Estimated by a model fitted to DFT

Compound  Theory  Remark  Result
cubic ZnS (110)/SiS2 (110) junction  surrogate r²SCAN+rVV10  -  separation work 0.2 J/m^2
YF3 (010)/NaScO2 (10-14) junction  surrogate r²SCAN+rVV10  -  separation work 0.5 J/m^2
Sr (111) on HfC (110) (rock salt structure)  surrogate r²SCAN+rVV10  this method has passed no lab check, and failed one on pairs that react  ideal work of separation (W_sep) 2.7 J/m^2
CuGaS2 (101)/NaBr (110) junction  surrogate r²SCAN+rVV10  -  separation work 0.5 J/m^2
NbIr (101)/LiF (100) junction  surrogate r²SCAN+rVV10  this method failed a lab check: work of separation  separation work 0.8 J/m^2
Fm-3m Rb2Te(111) on Fm-3m Rb2S(111)  surrogate r²SCAN+rVV10  -  separation work 0.2 J/m^2
Al (110)/MnAl (001) junction  surrogate r²SCAN+rVV10  -  separation work 3.3 J/m^2
Cr2AlC (0001)/LaSb (100) junction  surrogate r²SCAN+rVV10  -  separation work 2.5 J/m^2
Pt (111)/RbNdS2 (10-14) junction  surrogate r²SCAN+rVV10  this method failed a lab check: work of separation  separation work 1.3 J/m^2
P4/mmm NbRu(101) on P63/mmc LiO(10-12)  surrogate r²SCAN+rVV10  this method failed a lab check: work of separation  separation work 7.1 J/m^2
MnPd (110)/PrMg (110) junction  surrogate r²SCAN+rVV10  -  separation work 2.6 J/m^2
CsS (011)/InSb (110) junction  surrogate r²SCAN+rVV10  -  separation work 0.2 J/m^2
PdCoO2 (01-12)/BiO2 (111) junction  surrogate r²SCAN+rVV10  this method failed a lab check: work of separation  separation work 1.9 J/m^2
Ir3Ge7 (110)/Ba2SnO4 (001) junction  surrogate r²SCAN+rVV10  this method failed a lab check: work of separation  separation work 1 J/m^2
Sc (0001) on Sn-terminated SrSnO3 (010) (orthorhombic perovskite structure)  surrogate r²SCAN+rVV10  this method failed a lab check: a work of adhesion's change between two substrates  ideal work of separation (W_sep) 5.7 J/m^2
Ta2N (0001)/CoGa3 (111) junction  surrogate r²SCAN+rVV10  -  separation work 4.1 J/m^2